Surrogate-model predictions

Within ML-estimated HSE06, diffusion of O-site As via O vacancies in bixbyite yttrium sesquioxide (charge state +3) is found to have a migration barrier of 2.06 eV. Within ML-predicted r²SCAN, migration of the Cu interstitial in diamond-cubic carbon (charge state +2) is found to have a migration barrier of 0.48 eV.